| Crystal | Space group | Case | Method | Lattice thermal conductivity along the c axis [W/m·K] |
|---|---|---|---|---|
| PtTe2O5 | C2/c, monoclinic | temp. 300 K | ML-r²SCAN+rVV10 | 3.09 |
| Sr2TeO | P63/mmc | at 300 K | ML-r²SCAN+rVV10 | 3.8 |
| Cs6NaTaBr7Cl7 | P-1 | at 300 K | ML-r²SCAN+rVV10 | 0.356 |
| PbSbO2Cl | Cmcm, orthorhombic | temp. 300 K | ML-r2SCAN meta-GGA | 2.74 |
| Nb2BaO6 | Pbcn, orthorhombic | temp. 300 K | ML-r2SCAN meta-GGA | 3.06 |
| CaAl2S4 | Cccm | at 300 K | ML-r2SCAN meta-GGA | 1.99 |
| YCr4Pb2N7O | P-1 | at 300 K | ML-r²SCAN+U | 2.70 |
| Ga2S3 | I41/amd, tetragonal | temp. 300 K | ML-r2SCAN meta-GGA | 2.91 |
| SnMoO4 | C2/m, monoclinic | temp. 300 K | ML-r²SCAN+U | 36 |
| ScNiAgF6 | P-31c, trigonal | temp. 300 K | ML-r2SCAN meta-GGA | 1.03 |
| MgBaTeSe | R3m, rhombohedral | temp. 300 K | ML-r²SCAN+rVV10 | 2.39 |
| CoMnCaBr6 | P-31c, trigonal | temp. 300 K | ML-r²SCAN+U | 1.14 |
| AgPbF4 | I4/mcm, tetragonal | temp. 300 K | ML-r2SCAN meta-GGA | 1.34 |
| SMoO4 | C2/m, monoclinic | temp. 300 K | ML-r²SCAN+U | 6.1 |
| CaBa2Te3 | Immm, orthorhombic | temp. 300 K | ML-r²SCAN+rVV10 | 3.9 |
| CaB2F8 | I41/acd, tetragonal | temp. 300 K | ML-r2SCAN meta-GGA | 1.36 |
| Ba2LaTiCr4O10 | C2/c | at 300 K | ML-r²SCAN+U | 4.4 |
| Ge4HfS4 | I-42m | at 300 K | ML-r2SCAN meta-GGA | 2.45 |
| BeSrF4 | P21/c, monoclinic | temp. 300 K | ML-r2SCAN meta-GGA | 1.33 |
| SrI2 | R-3m | at 300 K | ML-r²SCAN+rVV10 | 0.63 |
| Be4RbP3 | P4/mmm, tetragonal | temp. 300 K | ML-r2SCAN meta-GGA | 2.68 |
| Zn2CdSrF8 | I-4, tetragonal | temp. 300 K | ML-r2SCAN meta-GGA | 1.24 |
| Ga4SrO7 | C2/c, monoclinic | temp. 300 K | ML-r2SCAN meta-GGA | 6.5 |
| BaNiSe2O8 | R-3, rhombohedral | temp. 300 K | ML-r²SCAN+U | 2.06 |